film of amorphous Sr0.8Ge0.2O1.2 on GaN | ML-r2SCAN with hybrid band edges (remark: a learned potential made the glass; this method failed a lab check) | ΔE_c (barrier for electrons) 1.32 eV
film of amorphous Nb0.6Ge0.4O2.3 on monolayer MoS2 | ML-r2SCAN with hybrid band edges (remark: a learned potential made the glass; this method failed a lab check) | ΔE_c (barrier for electrons) 0.74 eV
film of amorphous Hf0.9Er0.1O1.19N0.51 on GaN | ML-r2SCAN with hybrid band edges (remark: a learned potential made the glass; this method failed a lab check; 4f levels left out) | ΔE_c (barrier for electrons) 1.10 eV
film of amorphous La0.6Sc0.4O1.5 on GaN | ML-r2SCAN with hybrid band edges (remark: a learned potential made the glass; this method failed a lab check) | ΔE_c (barrier for electrons) 1.73 eV
amorphous Mg2Fe2O5 on GaAs | ML-r2SCAN with hybrid band edges (remark: a learned potential made the glass; this method failed a lab check) | ΔE_c (barrier for electrons) 1.32 eV
film of amorphous Si0.6Sr0.4O1.6 on GaN | ML-r2SCAN with hybrid band edges (remark: a learned potential made the glass; this method failed a lab check) | ΔE_c (barrier for electrons) 2.87 eV
film of amorphous Zr0.2Hf0.8O2 on In2AsP | ML-r2SCAN with hybrid band edges, after melting in r2SCAN (remark: this method failed a lab check) | ΔE_c (barrier for electrons) 2.89 eV
amorphous NbTaO5 on GaN | ML-r2SCAN with hybrid band edges (remark: a learned potential made the glass; this method failed a lab check) | ΔE_c (barrier for electrons) 0.89 eV
film of amorphous Hf0.5Zr0.5O1.45N0.36 on Si | ML-r2SCAN with hybrid band edges (remark: a learned potential made the glass; this method failed a lab check) | ΔE_c (barrier for electrons) 0.89 eV
film of amorphous SiZrS4 on Ge7Sn | ML-r2SCAN with hybrid band edges (remark: a learned potential made the glass; this method failed a lab check) | ΔE_c (barrier for electrons) 2.01 eV
film of amorphous As0.8Sc0.2O2.3 on GaN | ML-r2SCAN with hybrid band edges (remark: a learned potential made the glass; this method failed a lab check) | ΔE_c (barrier for electrons) 1.67 eV
film of amorphous BTmO3 on 4H-SiC | ML-r2SCAN with hybrid band edges (remark: a learned potential made the glass; this method failed a lab check; 4f levels left out) | ΔE_c (barrier for electrons) 1.42 eV